# A fitted model's guesses for known or invented materials (not simulated directly)

## PbAuNd (No. 186)
ML-r2SCAN results
elastic anisotropy index Aᵁ: 0.282

## Ca5Ta4 (C2/m)
ML-r2SCAN results
daylight transmission at 10 nm thickness: 34.3 %

## AgHf(PO4)2 (P-1)
ML-r2SCAN results
Poisson's ratio (μ): 0.206

## ZnLiP (No. 129), substitutional vanadium impurity at the lithium site
ML-HSE06 results
remark: further charges may be stable
(+/0) charge transition level below the CBM: 0.51 eV

## InP(110) [F-43m]/AlNbO4(20-1) [C2/m] interface
ML-r2SCAN+rVV10 with HSE06 band edges results
conduction band offset Ec(film) − Ec(substrate): -1.04 eV

## CuNi8Ca3 (No. 166)
ML-r2SCAN results
log-log slope of magnetic moment versus volume: 1.79

## GaZnRuBa (No. 160)
ML-r2SCAN results
reflectivity for light of wavelength 650 nm: 56.6 %

## C24H16HgSr2N4S6Sb2 (No. 2)
ML-r2SCAN+rVV10 results
density-of-states mass of conduction electrons: 4.6 m0

## Mo2LaTlO8 (No. 1), for T = 300 K
ML-r2SCAN results
wave-like tunneling share of κL in percent: 32.2

## Ni3Sr2 (No. 64)
ML-r2SCAN results
L* value: 77.2

## Rh7Ru3AgCr2V3 (No. 99)
ML-r2SCAN results
E_coh: 5.27 eV atom⁻¹

## CoMnYSr (No. 123)
ML-r2SCAN results
width of the hyperbolic frequency range: 0.000 eV

## PtPdRh6 (No. 12)
ML-PBEsol results
volumetric mass density: 13.8 g/cm³

## AuCdKS2 (No. 67)
ML-r2SCAN results
bandgap (r2SCAN, SOC not included): 2.35 eV

## Li4GeS4 (P-421c)
ML-r2SCAN + spin-orbit coupling results
magnitude of the conduction-band spin splitting: 0.0 meV

## CrNiAg2F7 (No. 74)
ML-r2SCAN+U results
energetic preference for ferromagnetism over the lowest-lying alternative ordering: -5 meV per magnetic atom